# Properties predicted by machine learning for real and hypothetical materials

With ML-r²SCAN+SOC, we obtain for Sr5Nb2O10 (P2_1, monoclinic) a conduction spin splitting of 0.0 meV.
With ML-HSE06+SOC, we obtain for the junction between GaAs0.0625Sb0.9375 and In0.875Al0.125As grown on InP(001) a predicted second layer's gap of 0.610 eV.